Values estimated by a neural network for known or invented materials

Nb3Se2SN3 (space group R3m) by ML-r2SCAN+rVV10 → bulk modulus K 71 GPa
MnFe2(SeO3)4 (space group Pc) by ML-DFT-HSE06 → estimated energy band gap 2.8 eV
intermetallic Ca2Ag7Al12 (space group P-6) by ML-DFT-r2SCAN → free-carrier plasma frequency 3.9 eV
tetragonal Bi2OS2(001) on a rhombohedral B(11-20) substrate by ML-r2SCAN+rVV10 (remark: this method failed a lab check) → work per unit area to separate the interface into two free surfaces 1.7 J/m²